Machine-learning estimates, not calculations

formula, symmetry, case, functional, remark, (0/1-) level relative to the valence band maximum [eV]
zinc-blende gallium monoarsenide, F4̄3m, nearest-neighbor Se_{As}–Cᵢ pair, ML-HSE, shallow levels aren't counted, 1.23